# Learned estimates of DFT results for possibly hypothetical materials (not first-principles results)

NbSn2Bi (C2/m)
functional: ML-r²SCAN+rVV10
speed of sound (longitudinal): 3.68 km/s

CaYMg$_{5}$Zr$_{4}$Rh$_{3}$ (P$\bar{4}$m2)
functional: ML-r²SCAN
speed of sound (longitudinal): 4.85 km/s

RaY2NiO5 (Immm)
functional: ML-r²SCAN+U
speed of sound (longitudinal): 5.87 km/s

ZrVNi (P$\bar{1}$)
functional: ML-r²SCAN
speed of sound (longitudinal): 5.47 km/s

Ta$_{2}$Zn$_{3}$Si (Fmmm)
functional: ML-r²SCAN
speed of sound (longitudinal): 5.41 km/s

NiTiSnS3 (P21/m)
functional: ML-r²SCAN
speed of sound (longitudinal): 3.85 km/s

La2Ru4NiV3 (P-4m2)
functional: ML-r²SCAN
speed of sound (longitudinal): 4.72 km/s

V$_{2}$CrSi$_{8}$W (C2/m)
functional: ML-r²SCAN
speed of sound (longitudinal): 8.38 km/s

Ba$_{4}$SbAsO (I4mm)
functional: ML-r²SCAN+rVV10
speed of sound (longitudinal): 3.56 km/s

Ti4Nb2Al4Ir3Ru5 (P2/m)
functional: ML-r²SCAN
speed of sound (longitudinal): 6.29 km/s

InCu$_{4}$Sn$_{6}$ (I$\bar{4}$2m)
functional: ML-r²SCAN
speed of sound (longitudinal): 3.56 km/s

Co$_{4}$InO$_{8}$ (F$\bar{4}$3m)
functional: ML-r²SCAN
speed of sound (longitudinal): 6.54 km/s

YNbHf2 (P4/mmm)
functional: ML-r²SCAN
speed of sound (longitudinal): 3.75 km/s

ordered PtGa$_{0.75}$Al$_{0.25}$ (R3)
functional: ML-r²SCAN
speed of sound (longitudinal): 4.43 km/s

Rb$_{2}$Mn$_{3}$Te$_{3}$Se (Fmmm)
functional: ML-r²SCAN+rVV10
speed of sound (longitudinal): 2.83 km/s

Al$_{2}$Te$_{2}$O$_{9}$ (P2$_{1}$/c)
functional: ML-r²SCAN
speed of sound (longitudinal): 7.90 km/s

Y$_{6}$In$_{5}$Sn (Immm)
functional: ML-r²SCAN
speed of sound (longitudinal): 3.75 km/s

MgAl$_{4}$S$_{7}$ (P$\bar{3}$m1)
functional: ML-r²SCAN+rVV10
speed of sound (longitudinal): 5.07 km/s

RhTa2S4 (C2/m)
functional: ML-r²SCAN
speed of sound (longitudinal): 5.01 km/s

ordered Ga$_{0.75}$Al$_{0.25}$Co (Pmmm)
functional: ML-r²SCAN
speed of sound (longitudinal): 6.08 km/s

Mn$_{6}$SiGeSeO (R$\bar{3}$m)
functional: ML-r²SCAN
speed of sound (longitudinal): 4.39 km/s

Y$_{2}$As$_{2}$In (P4/mbm)
functional: ML-r²SCAN
speed of sound (longitudinal): 4.39 km/s

NH$_{4}$VBAs$_{2}$O$_{8}$(OH) (P2$_{1}$/c)
functional: ML-r²SCAN+U
speed of sound (longitudinal): 4.99 km/s

ScNiPt (Pnma)
functional: ML-r²SCAN
speed of sound (longitudinal): 4.58 km/s